# Machine-learning estimates for materials that may not exist

At the ML-r2SCAN+rVV10 level, Sc2Cd2I5BrCl in R-3 (at 300 K) shows a lattice thermal conductivity κ_pure of isotopically pure material of 0.77 W/m·K.
According to ML-r2SCAN+rVV10 with HSE06 band edges, Ti(0001) on SrO-ended SrTiO3(001) (cubic perovskite structure) has an n-type SBH of 0.01 eV.
According to ML-r²SCAN, MnRh4Ge2 in R-3m has an ω_p of 3.99 eV.
According to ML-r2SCAN+rVV10 with HSE06 band edges, a film of potassium fluoride (100) on trigonal lanthanum oxide (0001) has a barrier height for holes going from KF to La2O3 of -2.88 eV.
At the ML-r2SCAN+rVV10 level, ZnC2NH2Br(001) surface in P-1 (from the bulk band edges) shows a valence band maximum below the vacuum level of 6.66 eV.
At the ML-r²SCAN level, the Be_Sn + Sn_Be antisite pair in Be2Sn2As3P in C2 (charge: 0) shows a site-exchange energy for two neighboring atoms of 0.97 eV.
According to ML-r2SCAN+rVV10, PaHI2 in R3m has a predicted energy band gap of 0.00 eV.
According to ML-r2SCAN+rVV10, a film of rhenium(0001) on BaO-terminated barium zirconate (001) (cubic perovskite structure) (remark: this method failed a lab check) has a reversible work per unit area to separate the interface into two free surfaces of 0.86 J/m2.
According to ML-r2SCAN+rVV10 with HSE06 band edges, a Ni3Sn4(100)/potassium zinc fluoride (100) Schottky contact, lattice match 2 (remark: this method failed a lab check) has an n-type SBH of 2.41 eV.
At the ML-HSE06 level, Ba3SrSb2O9(001) surface in C2/c (from the bulk band edges) shows a valence band maximum below the vacuum level of 4.89 eV.
According to ML-PBEsol, Sc2Be2Al12SiGe9Sb in Pm has an elastic shear modulus of 39.9 GPa.
At the ML-RPBE level, the (112) surface of BaAuGa3 in I4mm shows an E_ad of H using RPBE of -0.04 eV.
According to ML-r2SCAN+U, TlInCu3As4O12 in P21/m has an E_f of -1.29 eV/atom.
According to an ML model of a dielectric-dependent hybrid + SOC, the NaTaxSb1−xO3 (x = 0.25)/Ba0.5Pb0.5Hf0.25Sn0.75O3 interface grown on PrScO3(001) (remark: this method failed a lab check) has a barrier height for holes going from NaTa0.25Sb0.75O3 to Ba0.5Pb0.5Hf0.25Sn0.75O3 of -0.63 eV.
According to ML-r²SCAN, ZrGe2O6 in Pbcn has a clamped-ion permittivity ε_∞ computed with the r2SCAN functional of 4.41.
According to ML-r²SCAN, amorphous Si60Sr29Cr11 oxide (remark: a learned potential made the glass) has a predicted band gap including tail states of 3.23 eV.
At the ML-r²SCAN level, Sr3Si2O7(010) surface in P21/c (from the bulk band edges) shows a valence band maximum below the vacuum level of 4.55 eV.
According to ML-r2SCAN+rVV10 with HSE06 band edges, Br on Se's site in W3Te2Se4 in P-6m2 (in the growth that favours it most) (remark: further charges may be stable) has a midgap formation energy of 1.24 eV.
According to ML-r2SCAN with HSE06's shift, glassy Al–Ba–Si–O (32.7 at.% Al, 6.1 at.% Ba, 2 at.% Si and 59.2 at.% O) (remark: a learned potential made the glass; this method failed a lab check) has a predicted optical gap E_opt from Tauc extrapolation of 5.72 eV.
According to ML-r2SCAN+D3, glassy GeSeS (atomic ratio Ge:Se:S = 17:26:57) (remark: a learned potential made the glass) has an energy of formation per atom of -0.08 eV/atom.
According to ML-r²SCAN, HfNbC2(10-14) surface in R-3m has a r²SCAN ΔE_ads(F) of -1.29 eV.
At the ML-r2SCAN with HSE06 band edges level, an iron platinum contact on c-BN(001) (remark: this method failed a lab check) shows an n-type SBH of 3.40 eV.
According to ML-r²SCAN, the (11-1) surface of Mg3WP4 in P-1 has a work function Φ of 4.48 eV.
At the ML-r²SCAN level, Bi2VO4(AsO4) in I-4m2 (remark: without LO-TO splitting) shows a highest-frequency Γ mode without LO–TO splitting of 896 cm-1.
According to ML-r²SCAN, amorphous Si47Ta25Al15La13 oxynitride with 31% N (remark: a learned potential made the glass) has an energy of formation per atom of -2.42 eV/atom.
According to ML-r2SCAN+rVV10, the titanium diantimonide (101)/calcium selenide (100) interface (remark: this method failed a lab check) has a work per unit area to separate the interface into two free surfaces of 0.56 J/m2.
At the ML-HSE06 + SOC level, the In0.875Al0.125As0.8125P0.1875/AlxGa1−xAs (x = 0.6875) interface grown on In0.625Al0.375As(001) (remark: this method failed a lab check) shows a barrier height for electrons going from In0.875Al0.125As0.8125P0.1875 to Al0.6875Ga0.3125As of 0.63 eV.
According to ML-r2SCAN+U, Sr30FeCrO32 in Pm has an electron band mass of 9.4 m₀.
At the ML-r²SCAN level, Ba4Sn3Pd2Rh9 in R3m shows an ω_p of 2.44 eV.
At the ML-r²SCAN level, MnSc3Se6 in R3 shows an E_f of -1.59 eV/atom.
At the ML-r2SCAN+rVV10 level, glassy Ti–Al–La–O (21.1 at.% Ti, 13.2 at.% Al, 1.4 at.% La and 64.2 at.% O) (remark: a learned potential made the glass) shows a Young's modulus of elasticity of 134 GPa.
According to ML-r2SCAN+U, CoScZrO5 in Pbam has an effective mass (holes) of 5.4 m₀.